Estimates, from a fitted model

compound | ML-estimated static dielectric constant
Ag3HoV2O8: 11
BaNaVO4 (Cmcm, No. 63): 11
ErRb2BrO2: 9
FeCoO2: 13
Bi0.9Y0.1VO4: 34
Na6Zn3Ge3B2P10: 12
Ca4PrCo3Te10: 19
Al5In4Sb9: 14
PrTlO3: 23
Sc0.4P0.6O2: 7.3
Yb0.99Ba0.01MnO3: 19
Sr2Ca2ZnCd4P6: 18
PbTi0.3Sn0.7O3: 330
Rb2.97K0.03GdAs2O8: 10
Ti0.25Zr0.25Hf0.25Sn0.235Pb0.015O2: 29
AlZnO3: 11
Fe0.44V1.56O3: 19
ErSn3BP6Se21: 15
Ba2Mg0.95Ni0.05WO6 (Fm-3m, No. 225): 18
As3Mo2Na8Nb3O25: 10
GdZrTaO6: 29
Ba3Co0.96Zn0.04Nb2O9 (P-3m1, No. 164): 34
CoSn0.65Ti0.35O3: 18
Sr4PrTl3O10: 19